Neural-network predictions for materials that may not exist (not simulated directly):

When rhombohedral Li₂TeCl₆ (R-3, rhombohedral) is calculated with ML-r2SCAN+rVV10, the distance to the next conduction band is 0.09 eV.